a film of SiC₂N₄(110) on Al(111) was studied in ML-r2SCAN+rVV10 (remark: this method failed a lab check), where its work of separation equals 0.69 J/m².

Zr₅U₁₀C₂N₄ (C2/c, No. 15) was studied in ML-r2SCAN, where its phonon-limited resistivity at 300 K equals 135 μΩ cm.

Within ML-r2SCAN, the (310) surface of CaIn (Pm-3m) is found to have a work function of 3.18 eV.

Within ML-r2SCAN, the sodium cerium lanthanum sulfide Na₂CeLaS₄ (P2/m, No. 10) is found to have a mean electron mass of 2.43 m_e.

Within ML-r2SCAN, a dilute Ga solute in Sn (I4₁/amd, No. 141) is found to have a heat of solution from its element of 0.26 eV.

Within ML-r2SCAN, a dilute Sb solute in Pd (Fm3̄m, No. 225) is found to have a heat of solution from its element of -1.73 eV.

Within ML-r2SCAN+rVV10 with HSE06 band edges, R-3m Bi2Te3(0001) on Pnnm CaCl2(010) is found to have a valence offset (film less substrate) of 3.11 eV.

Within ML-r2SCAN+rVV10 with HSE06 band edges, single-layer BiOCl in contact with Ta₂Se (remark: this method failed a lab check) is found to have an electron barrier of -0.29 eV.

Within ML-r2SCAN, the Ta-Zr compound Ta₆Zr (R3̄, No. 148) is found to have a bulk modulus of 178 GPa.

Within ML-r2SCAN, the rubidium samarium tungsten oxide RbSmW₂O₈ (I4̄, No. 82) (remark: 4f levels left out) is found to have a predicted band gap of 4.51 eV.

The (001) facet of UScPo₃ (Cmcm, No. 63) was studied in ML-r2SCAN+rVV10, where its surface energy equals 0.62 J/m2.

Within ML-r2SCAN with HSE06's shift, melt-quenched amorphous AlSiScOxNy (Al:Si:Sc = 63:23:14, O:N = 50:50) (remark: a learned potential made the glass; this method failed a lab check) is found to have a predicted Tauc gap of 4.43 eV.

Within ML-r2SCAN+rVV10 with HSE06 band edges, F on Se's site in GaSe (R3m) (in the growth that favours it most) (remark: further charges may be stable) is found to have a formation energy with Fermi level in mid gap of 1.62 eV.

the silver chromium selenide AgCr₂Se₄ (R3̄m, No. 166) was studied in ML-r2SCAN, where its predicted band gap equals 0.00 eV.

Within ML-r2SCAN, a neutral vacancy on the O sublattice (V_O) in rubidium molybdenum oxide Rb₂MoO₄ (Fd3̄m, No. 227) (O-rich) is found to have a defect formation energy of 5.06 eV.

Within ML-r2SCAN, the (112) facet of Ta-Mg compound Ta₇Mg₅ (P4/mmm, No. 123) is found to have a work function of 3.87 eV.